All results below come from a machine-learned surrogate that estimates what the named method would give; none is a calculation or measurement. Some random noise has been added.

With the ML-predicted HSE06 functional, the defect-pair binding energy for an interstitial Cr atom and Mn on a host lattice site in adjacent positions in the silicon lattice (remark: all defects neutral) works out to 2.5 eV.
The ML-predicted HSE06 functional places the sequential binding energy (energy with which the preformed neutral cluster holds one further neutral interstitial) for the complex formed when an interstitial Ag atom joins a complex of one vacancy and four Al on adjoining lattice sites in germanium at about 3.1 eV.
What does ML-predicted HSE06 give for the binding energy of La on the Si sublattice and Pd substituting for Si in adjacent positions in the SiGe (F-43m) lattice (remark: all defects neutral)? 1.1 eV.
The ML-predicted HSE06 full dissociation energy (cost of separating the cluster into a vacancy and individual dopants, all neutral) for the vacancy-centred B2V cluster in Ge (Fd-3m) is 0.6 eV.
When a complex of a single Pt interstitial and the Pt_i defect at nearest-neighbour separation in SiGe, ordered as zinc blende (the real alloy is random) is treated with ML-predicted HSE06, the association energy (energy released on pairing, with all species neutral) is about 1.3 eV.
If ML-predicted HSE06 is used for the 1NN complex of a single Nb atom replacing Ge with substitutional Zn in Ge, the resulting neutral-state binding energy is 1.0 eV.
With the ML-predicted HSE06 functional, the binding energy (drop in energy from two distant neutral defects to one neutral pair) for Y on a host lattice site as a nearest neighbour of P at a site normally held by Si in Si (Fd-3m) works out to about 2.6 eV.
Checked the ML-predicted HSE06 interstitial binding energy (relative to the existing neutral cluster and a distant neutral interstitial, positive if bound) for the complex formed when the Fe_i defect joins a complex of one vacancy and four Bi on adjoining lattice sites in germanium and got about 0.9 eV.
Within the ML-predicted HSE06 approximation, the interstitial trapping energy for the S interstitial held at a vacancy whose nearest neighbours include three Te in Si (remark: all defects neutral) takes the value 1.8 eV.
The ML-predicted HSE06 number for the association energy (energy released on pairing, with all species neutral) of substitutional Sr on the Ge site and Ni on the Ge sublattice on neighbouring sites in SiGe, ordered as zinc blende (the real alloy is random) is 1.1 eV.
Note on substitutional Ba on the Ge site and the P_Si substitutional defect in adjacent positions in the SiGe (F-43m) lattice (remark: all defects neutral): defect-pair binding energy with ML-predicted HSE06 is 2.30 eV.
[ML-predicted HSE06] The capture energy (drop in energy on adding one neutral interstitial to the neutral cluster) for germanium containing an interstitial Mn atom attached to the dopant-decorated vacancy As4V is 2.9 eV.
According to ML-predicted HSE06, the binding energy (cost of moving the two defects far apart, all species neutral) for a single Li interstitial in the first coordination shell of one Na atom in place of a host Ge atom in SiGe equals about 1.73 eV.
If ML-predicted HSE06 is used for an interstitial Pt atom paired with substitutional Mo on the Si site at nearest-neighbour distance in Si (Fd-3m) (remark: all defects neutral), the resulting pair binding energy is 1.7 eV.
ML-predicted HSE06 | a substitutional Fe atom in the first coordination shell of the Cr_Ge substitutional defect in germanium | defect-pair binding energy (all species neutral, positive for attraction) | about 1.79 eV
